Neural-network predictions

Compound; Symmetry; Case; Method; Remark; Result
melt-quenched amorphous SiO2-GeO2 (molar ratio 76:24); -; -; ML-r2SCAN+rVV10; a learned potential made the glass; density (d) 2.57 g cm⁻³
KBaPdSbO6 (10-11) surface; R3m; -; ML-r2SCAN+rVV10; -; VBM depth below vacuum 4.51 eV
melt-quenched amorphous B2O3–ZnO–Ta2O5–Al2O3 (47.9 mol% B2O3, 29.1 mol% ZnO, 12.8 mol% Ta2O5, 10.3 mol% Al2O3); -; -; ML-r2SCAN+rVV10; a learned potential made the glass; density (d) 3.91 g cm⁻³
Mg3Mo on amorphous HfO2; -; -; ML-DFT-r2SCAN; a learned potential made the glass; unrelaxed W_sep 1.92 J m⁻²
Zr3C; P63/mmc; (20-23) surface; ML-DFT-r2SCAN; -; γ_surf 1.89 J m⁻²
cubic CaS(100)/tetragonal HfO2(101) heterostructure; -; -; ML-r2SCAN+rVV10 with HSE06 band edges; -; hole barrier from CaS into HfO2 2.26 eV
langasite-type La3Zn3Ge2SbO14; -; -; ML-GW (G₀W₀@r2SCAN); -; predicted energy band gap 5.46 eV
Ni4ZnO5; C2/m; point defect Zn_i; ML-r2SCAN with HSE06 band edges; further charges may be stable; ε(0/+1) − E_v 3.29 eV
SiSeS; C2/m; point defect Sb_S, in the growth that favours it most; ML-r2SCAN+rVV10 with HSE06 band edges; further charges may be stable; formation energy (E_F = E_g/2) 1.66 eV
Fe16Si7PdO33; R-3; -; ML-r2SCAN+U; -; bulk modulus B_0 181 GPa
K2LiSb; P63/mmc; -; ML-r2SCAN+rVV10; -; hole eff. mass 2.07 m_e
melt-quenched amorphous Se53As24Si12Ge11; -; -; ML-DFT-r2SCAN; a learned potential made the glass; ε_s 9.0
melt-quenched amorphous Si85Ge15; -; -; ML-r2SCAN+rVV10; a learned potential made the glass; density (d) 3.88 g cm⁻³
ErCrSeO6 (10-10) surface; P-31c; -; ML-r2SCAN+U; 4f levels left out; VBM depth below vacuum 5.94 eV
Gd2O2Te; I4/mmm; interstitial Te; ML-DFT-HSE06; further charges may be stable; ε(0/+1) − E_v 0.37 eV
AgSb2AuSeO; Pm; -; ML-DFT-HSE06; -; predicted energy band gap 0.06 eV
La0.5Y0.5ScO3–NaSbO3 heterointerface on a (001) KTa0.5Sb0.5O3 substrate; -; -; an ML model of a dielectric-dependent hybrid + SOC; this method failed a lab check; electron barrier from La0.5Y0.5ScO3 into NaSbO3 -3.91 eV
Ba4Zr3TiO12; P-1; -; ML-r2SCAN+rVV10; -; predicted energy band gap 2.89 eV
Tl(0001) on Ti2N(101) (anti-rutile structure); -; -; ML-r2SCAN+rVV10; this method failed a lab check; work of separation W_sep 1.83 J m⁻²
Rb2AgAsS4 (010) surface; P-1; -; ML-DFT-r2SCAN; -; γ_surf 0.19 J m⁻²
Na3AsSe4; I-43m; -; ML-DFT-r2SCAN; -; shear elastic modulus 6.1 GPa
K14Mg3Zr7CdTe25; R3; at 300 K; ML-r2SCAN+rVV10; -; isotopically pure lattice thermal conductivity 0.45 W m⁻¹ K⁻¹
Ba0.5Sr0.5Hf0.75Ti0.25O3/CaTiO3 on K0.5Ag0.5Ta0.25Sb0.75O3(001); -; -; an ML model of a dielectric-dependent hybrid + SOC; this method failed a lab check; hole barrier from Ba0.5Sr0.5Hf0.75Ti0.25O3 into CaTiO3 -0.33 eV
Ag3Mg2AsO6; P3112; at 300 K; ML-DFT-r2SCAN; -; isotopically pure lattice thermal conductivity 11.1 W m⁻¹ K⁻¹
Ge7PF32; I-43m; -; ML-PBEsol+U; without LO-TO splitting; top zone-centre optical mode 809 1/cm
amorphous Sr0.6Si0.4O1.02N0.25/4H-SiC; -; -; ML-r2SCAN with hybrid band edges; "a learned potential made the glass; this method failed a lab check"; electron barrier from 4H-SiC into Sr0.6Si0.4O1.02N0.25 0.67 eV
Ta2Al2Ge2W4C9; Amm2; -; ML-DFT-r2SCAN; -; shear elastic modulus 198 GPa
PdSb on 6H-SiC(000-1); -; -; ML-r2SCAN with HSE06 band edges; this method failed a lab check; n-type Schottky barrier height 1.11 eV
AgTa2O6; Immm; -; ML-DFT-r2SCAN; -; bulk modulus B_0 206 GPa
P63/mmc CuAlO2(10-10) on P63/mmc MoSe2(0001); -; -; ML-r2SCAN+rVV10 with HSE06 band edges; -; hole barrier from CuAlO2 into MoSe2 -0.79 eV
Ba2CdBiP (001) surface; P21/m; -; an ML model of the study of adsorption in HSE06+D4 (starting from r2SCAN's structures); -; E_ads(O) from HSE06+D4 0.25 eV
melt-quenched amorphous Zr39S34Te27; -; -; ML-DFT-r2SCAN; a learned potential made the glass; ε_s 23.0